ML estimates.

tetragonal Ti3Mo2Mg3N2 (space group #87)
functional: ML-r²SCAN
modulus of rigidity: 74 GPa